# Values estimated by a neural network for possibly hypothetical materials (not simulated directly)

ML-DFT (r2SCAN) run on Zr₄InSnC₂ [P6̄m2, #187] finished: cohesive energy of the solid = 6.31 eV per atom
ML-DFT (r2SCAN) run on MgMnY₂S₅ [Amm2, #38] finished: cohesive energy of the solid = 5.03 eV per atom
ML-DFT (r2SCAN) run on Pd₃PtSe₄ [P4₂/m, #84] finished: cohesive energy of the solid = 3.93 eV per atom
ML-DFT (r2SCAN) run on ZrHf₅Ru₆ [Immm, #71] finished: cohesive energy of the solid = 7.13 eV per atom